| crystal | space group | theory | energy of formation [eV/atom] |
|---|---|---|---|
| Al6In3Ni8Sb6Rh3 | P1, triclinic | ML-r2SCAN+rVV10 | -0.47 |
| LaRhF7 | P21/c | ML-r2SCAN+U | -2.95 |
| AuNi2Mg10YCa | F-43m, cubic | ML-r2SCAN | -0.18 |
| ZnRaP2O7 | P-1, triclinic | ML-r2SCAN | -2.62 |
| NASICON-type AgTi2P3O12 | - | ML-r2SCAN | -2.59 |
| Ta3O4N | P-3c1, trigonal | ML-r2SCAN | -2.37 |
| Sc2Sb | P4/nmm, tetragonal | ML-r2SCAN | -0.90 |
| PbPt2O4 | Aea2 | ML-r2SCAN | -0.82 |